Estimates, from a fitted model

Columns: ML-estimated formation energy [eV/atom]; ML-estimated average volume per atom [Å^3]; ML-estimated total thermal conductivity [W/(cm K)]; ML-estimated temperature of fusion [K]; ML-estimated highest Γ-point phonon frequency [cm⁻¹]
Ba9Cl2H2I12O9 | -2.11, 29.5, 0.0075, 1017, 1299
K2Te7O22 | -1.19, 13.34, 0.0406, 1195, 872
Al3Ga3TeN8 | -0.80, 12.53, 0.083, 1751, 832
Zr0.96Ni0.04C0.91 | -1.04, 13.12, 0.261, 3386, 542
P-1 ZnSbF7 | -2.47, 13.45, 0.0297, 774, 688
As4H4 | 0.14, 16.30, 0.0393, 384, 1727
TiTe3 (titanium tritelluride) | -0.64, 26.4, 0.067, 1223, 254
InPt2 | -0.49, 16.68, 0.140, 1520, 205
AuF (gold(I) fluoride) (Pm-3m) | -0.53, 17.36, 0.0210, 576, 387
Rb2NbF7 | -3.27, 17.26, 0.0110, 709, 661
SrHo4Mn2NiO12 | -3.04, 11.58, 0.0205, 2023, 672
Ca3P2 (calcium phosphide) (Ia-3) | -1.27, 27.4, 0.0418, 1834, 296
Na3NiI5 | -1.01, 34.5, 0.0074, 695, 215
RbPS3 | -0.83, 27.3, 0.0123, 733, 595
La2N1.7694C1.1796 | -1.19, 17.76, 0.0346, 1798, 1573
O3RhYb | -2.32, 11.06, 0.056, 1984, 620
PrHO | -2.39, 14.47, 0.0315, 1874, 1070
KBaF3 | -3.67, 20.4, 0.0242, 1324, 303
As0.02P0.98 | -0.02, 20.0, 0.169, 836, 494
Ag3Pb | 0.02, 19.24, 0.58, 870, 142
ReWSe3Cl16 | -0.69, 26.9, 0.0094, 416, 476
P-3m1 Nd0.06Pr1.94SO2 | -3.60, 18.74, 0.056, 2284, 424
Li3Rh2 | -0.14, 13.72, 0.58, 981, 434
Ti2N2O | -2.05, 11.14, 0.077, 2035, 771
Eu2Pb2O7 | -2.19, 14.12, 0.0238, 1764, 639
GdCo0.48Ni0.52O2.968 | -2.57, 11.01, 0.0406, 1810, 619
Sm2Se3O9 | -2.09, 14.89, 0.0162, 1099, 867
Cs2EuAl2TcCl14 | -1.93, 29.8, 0.0066, 677, 468
Sc5Ge3 | -0.96, 20.0, 0.0356, 2257, 302
CaY6PbSe12 | -1.89, 25.7, 0.0090, 1649, 237
SrBr2O4 | -1.00, 17.10, 0.0144, 761, 756
MgTlS | -0.90, 23.7, 0.074, 1122, 305